Estimated by a model fitted to DFT

crystal; symmetry; system; method; result
wurtzite ZnO; P63mc; Cu on Zn's site next to Y on Zn's site; ML-HSE06; binding energy (positive if they attract) (between neutral defects) 0.41 eV
alpha-aluminum oxide; R-3c; complex of Ta replacing Al and Ni replacing Al (Ta(Al)–Ni(Al)); ML-estimated HSE06; binding energy (positive if they attract) (Fermi level at the conduction band's bottom) -0.06 eV
ordered Hf0.5Zr0.5O2; Pc; complex of a missing Zr atom and Al replacing Hf (v(Zr)–Al(Hf)), an ordered alloy; estimated HSE06; binding energy (positive if they attract) (Al_Hf(0) + v_Zr(0) → Al_Hf–v_Zr(0)) 1.06 eV
β-gallium(III) oxide; -; complex of Ta replacing Ga and Mo replacing Ga (Ta(Ga)–Mo(Ga)); estimated HSE06; binding energy (positive if they attract) (Mo_Ga(0) + Ta_Ga(0) → Mo_Ga–Ta_Ga(0)) 0.21 eV
InGaZnO4; P2/m; Ba on Zn's site next to Ba on Zn's site, an ordered alloy; ML-HSE06; binding energy (positive if they attract) (Fermi level at the valence band's top) -0.12 eV
bixbyite indium(III) oxide; Ia-3; complex of a Be interstitial defect and Ni replacing In (Be(i)–Ni(In)); surrogate HSE06; binding energy (positive if they attract) (between neutral defects) 2.81 eV
α-quartz silicon dioxide; P3_221; complex of Nb replacing Si and B replacing Si (Nb(Si)–B(Si)); surrogate HSE06; binding energy (positive if they attract) (Fermi level at the conduction band's bottom) -0.49 eV
wurtzite aluminum nitride; -; complex of Sn replacing Al and S replacing N (Sn(Al)–S(N)); ML-HSE06; binding energy (positive if they attract) (between neutral defects) 2.07 eV
2H-tungsten diselenide; -; complex of Br replacing Se and Al replacing W (Br(Se)–Al(W)); ML-estimated HSE06; binding energy (positive if they attract) (between neutral defects) 2.06 eV
rutile SnO2; P42/mnm; Mo on Sn's site next to N on O's site; ML-HSE06; binding energy (positive if they attract) (Mo_Sn(+2) + N_O(0) → Mo_Sn–N_O(+2)) 0.22 eV
cuprite copper(I) oxide; -; complex of a Cr interstitial defect and W replacing Cu (Cr(i)–W(Cu)); ML-predicted HSE06; binding energy (positive if they attract) (between neutral defects) 0.89 eV
wurtzite GaN; P63mc; In on Ga's site next to Ni on Ga's site; ML-HSE06; binding energy (positive if they attract) (In_Ga(0) + Ni_Ga(+1) → In_Ga–Ni_Ga(+1)) 0.02 eV
4H-silicon carbide; P6_3mc; complex of vanadium replacing Si and K replacing C; surrogate HSE06; binding energy (positive if they attract) (K_C(-2) + vanadium_Si(-1) → K_C–vanadium_Si(-3)) 0.98 eV
sinoite (disilicon dinitride oxide); -; complex of Zr replacing Si and C replacing O (Zr(Si)–C(O)); ML-estimated HSE06; binding energy (positive if they attract) (C_O(+1) + Zr_Si(0) + 2 h⁺ → C_O–Zr_Si(+3)) 1.06 eV
zinc-blende indium(III) phosphide; F-43m; complex of Ga replacing P and F replacing P (Ga(P)–F(P)); surrogate HSE06; binding energy (positive if they attract) (F_P(+2) + Ga_P(+1) → F_P–Ga_P(+3)) 0.05 eV
tetragonal germania; -; complex of Zn replacing Ge and Si replacing O (Zn(Ge)–Si(O)); estimated HSE06; binding energy (positive if they attract) (Si_O(+2) + Zn_Ge(-2) → Si_O–Zn_Ge(0)) 2.65 eV
baddeleyite (zirconium dioxide); -; complex of W replacing Zr and Ga replacing Zr (W(Zr)–Ga(Zr)); ML-estimated HSE06; binding energy (positive if they attract) (between neutral defects) 3.14 eV
diamond-cubic germanium; Fd-3m; complex of a Cr interstitial defect and a Ta substitutional (Cr(i)–Ta(Ge)); ML-estimated HSE06; binding energy (positive if they attract) (Ta_Ge(+1) + Cr_i(0) → Ta_Ge–Cr_i(+1)) 0.47 eV
BN; F-43m; Fe on B's site next to La on B's site; estimated HSE06; binding energy (positive if they attract) (Fe_B(0) + La_B(0) → Fe_B–La_B(0)) 0.41 eV
hexagonal lanthana; P-3m1; complex of a Fe interstitial defect and Y replacing La (Fe(i)–Y(La)); ML-estimated HSE06; binding energy (positive if they attract) (Fermi level at mid-gap) 0.21 eV
cubic scandia; -; complex of a Ni interstitial defect and F replacing O (Ni(i)–F(O)); ML-HSE06; binding energy (positive if they attract) (F_O(+1) + Ni_i(+2) → F_O–Ni_i(+3)) -0.51 eV
ceria (cerium dioxide); Fm-3m; complex of La replacing Ce and C replacing O (La(Ce)–C(O)); ML-predicted HSE06; binding energy (positive if they attract) (C_O(-1) + La_Ce(-1) → C_O–La_Ce(-2)) 0.06 eV
HfSiO4; I41/amd; Al on Si's site next to interstitial O; ML-predicted HSE06; binding energy (positive if they attract) (Al_Si(0) + O_i(+2) → Al_Si–O_i(+2)) 1.19 eV
α-beryllia; -; complex of Se replacing O and C replacing O (Se(O)–C(O)); ML-predicted HSE06; binding energy (positive if they attract) (C_O(0) + Se_O(0) → C_O–Se_O(0)) 1.23 eV